Compound	Space group	Theory	Refractive index at 589 nm (along c)
Ba₃Co₂Nb₄O₁₈Ra₃	P3̄m1	ML-r²SCAN+U shifted to the HSE06 gap	2.2
CoO₆SeY	P312	ML-r²SCAN+U shifted to the HSE06 gap	2.0